Ta3Yb2Ir intermetallic (P4/mmm)
functional: ML-r2SCAN meta-GGA
reflectivity at 650 nm: 57.4 %

Pd2F4GaIn3 (P-4m2)
functional: ML-r2SCAN meta-GGA
reflectivity at 650 nm: 46.1 %

La6AgGa intermetallic (I4/mmm)
functional: ML-r2SCAN meta-GGA
reflectivity at 650 nm: 67.5 %

tantalum thallium boride (Ta4TlB3) (Imma)
functional: ML-r2SCAN meta-GGA
reflectivity at 650 nm: 51.4 %

V2In12GaBi3P6 (Amm2)
functional: ML-r2SCAN meta-GGA
reflectivity at 650 nm: 53.7 %

Ca5In19Sb12 (P-62m)
functional: ML-r2SCAN meta-GGA
reflectivity at 650 nm: 56.9 %

CaNi3Sn intermetallic (Cmcm)
functional: ML-r2SCAN meta-GGA
reflectivity at 650 nm: 61.2 %

TaZr5Ga3 (P63/mcm)
functional: ML-r2SCAN meta-GGA
reflectivity at 650 nm: 52.6 %

Nd5Pd2Bi intermetallic (I4/mcm)
functional: ML-r2SCAN meta-GGA
reflectivity at 650 nm: 52.7 %

Mn6Al4V3Zn3Cr5 (Cmcm)
functional: ML-r2SCAN meta-GGA
reflectivity at 650 nm: 51.7 %

Hf2Mg4AlGa3Ni2 (P4mm)
functional: ML-r2SCAN meta-GGA
reflectivity at 650 nm: 57.0 %

hafnium cobalt silicide (Hf2Co3Si) (P6_3/mmc)
functional: ML-r2SCAN meta-GGA
reflectivity at 650 nm: 56.0 %

Ti4Si3Ge2B3Ir8 (Cmm2)
functional: ML-r2SCAN meta-GGA
reflectivity at 650 nm: 52.2 %

CeYAg6 intermetallic (P-6m2)
functional: ML-r2SCAN meta-GGA
reflectivity at 650 nm: 63.6 %

PdIr12Zn3 intermetallic (P4/mmm)
functional: ML-r2SCAN meta-GGA
reflectivity at 650 nm: 75.5 %

barium nickel copper boride (Ba2NiCu3B2) (P3m1)
functional: ML-r2SCAN meta-GGA
reflectivity at 650 nm: 52.9 %